Estimates from a network trained on simulations for possibly hypothetical materials (not simulated directly).

crystal; method; interface energy [J/m²]
interface between LaZn5 and GaN(000-1); ML-r2SCAN; 1.01
V3Si on GaN(000-1); ML-r2SCAN; 0.95
interface between ScCu2Ga and Ga2AsP(001); ML-r2SCAN; 0.11
interface between Ti3SiC2 and AlP(110); ML-r2SCAN; -0.53